Properties predicted by machine learning

[ML-HSE06 hybrid DFT] tin zinc oxide Sn2ZnO5 in P21/c, monoclinic, (010) surface, from the bulk band edges: ionisation energy = 8.16 eV
[ML-r2SCAN meta-GGA] Gd3AlO6 in R-3, (21-34) surface, from the bulk band edges: ionisation energy = 5.15 eV